Estimated by a model fitted to DFT

- MoP(10$\bar{1}$1) (P$\bar{6}$m2)/RbCaF$_3$(110) (Pm$\bar{3}$m): estimated r2SCAN+rVV10 (remark: this method failed a lab check: work of separation) work of separation 0.92 J/m²